Machine-learning estimates, not calculations

Within estimated r²SCAN+rVV10, Y (0001)/NbC (001) (remark: this method has passed no lab check, and failed one on pairs that react) is found to have an interfacial cleavage energy of 2.86 J/m2.

P4/nmm InBi(102) on P42/mnm GeO2(110) was studied in estimated r²SCAN+rVV10 (remark: this method failed a lab check: work of separation), where its work of separation (WoS) equals 0.59 J/m2.

RuAl (110)/α-cristobalite-type SiO₂ (101) was studied in estimated r²SCAN+rVV10 (remark: this method failed a lab check: a work of adhesion's change between two substrates), where its interfacial cleavage energy equals 0.38 J/m2.

a hexagonal MoS₂ (0001)/P (010) junction was studied in estimated r²SCAN+rVV10, where its work of separation (WoS) equals 0.32 J/m2.

a SrPd₂ (100)/LaRh (001) junction was studied in estimated r²SCAN+rVV10, where its work of separation (WoS) equals 2.22 J/m2.

Pm-3m FeRh(100) on I-4 Cu2ZnSnS4(100) was studied in estimated r²SCAN+rVV10 (remark: this method failed a lab check: work of separation), where its work of separation (WoS) equals 2.51 J/m2.

Within estimated r²SCAN+rVV10, P4/mbm Nb3B2(110) on P-3m1 Sc2C(0001) is found to have a work of separation (WoS) of 3.76 J/m2.

Pnma Pt3Ge2(100) on C2/c BiO2(111) was studied in estimated r²SCAN+rVV10 (remark: this method failed a lab check: work of separation), where its work of separation (WoS) equals 2.38 J/m2.

Within estimated r²SCAN+rVV10, P6222 NbGe2(10-10) on Pnma Ni3B(001) is found to have a work of separation (WoS) of 4.2 J/m2.

Within estimated r²SCAN+rVV10, a HfGe₂ (010)/ZnGa₂O₄ (100) junction (remark: this method failed a lab check: work of separation) is found to have a work of separation (WoS) of 2.85 J/m2.

Within estimated r²SCAN+rVV10, an ErMg (111)/IrO₂ (110) junction is found to have a work of separation (WoS) of 5.3 J/m2.

a Hf (10-10)/ZrIr₃ (100) junction was studied in estimated r²SCAN+rVV10, where its work of separation (WoS) equals 6.01 J/m2.

Within estimated r²SCAN+rVV10, a TiTe₂ (0001)/Mo₃Si (110) junction is found to have a work of separation (WoS) of 1.98 J/m2.

a SrHg (100)/YSi (111) junction was studied in estimated r²SCAN+rVV10, where its work of separation (WoS) equals 1.47 J/m2.

Within estimated r²SCAN+rVV10, I4/mmm TiH2(101) on Fm-3m LaMg3(110) is found to have a work of separation (WoS) of 1.72 J/m2.

a FeNi (101)/Dy (0001) junction was studied in estimated r²SCAN+rVV10, where its work of separation (WoS) equals 3.39 J/m2.

Fm-3m PbSe(100) on I4/m Ba2CaWO6(110) was studied in estimated r²SCAN+rVV10, where its work of separation (WoS) equals 1.05 J/m2.

Within estimated r²SCAN+rVV10, Im-3m Na(110) on P6/mmm TaB2(0001) is found to have a work of separation (WoS) of 1.79 J/m2.

Within estimated r²SCAN+rVV10, a NbRh₃ (111)/LaCuOS (001) junction (remark: this method failed a lab check: work of separation) is found to have a work of separation (WoS) of 2.13 J/m2.

a Hf₅Ge₃ (10-10)/Ir₂Si (100) junction was studied in estimated r²SCAN+rVV10, where its work of separation (WoS) equals 5.66 J/m2.

a V₂C (110)/ScAl₃ (111) junction was studied in estimated r²SCAN+rVV10, where its work of separation (WoS) equals 3.42 J/m2.

a TiW (100) [bcc (100)]/Li₃Sb (100) junction was studied in estimated r²SCAN+rVV10 (remark: this method failed a lab check: work of separation), where its work of separation (WoS) equals 1.56 J/m2.

a Na₂Te (110)/AgInTe₂ (110) junction was studied in estimated r²SCAN+rVV10, where its work of separation (WoS) equals 0.44 J/m2.

Within estimated r²SCAN+rVV10, a cubic TaN (100)/ZrSi₂ (010) junction is found to have a work of separation (WoS) of 2.92 J/m2.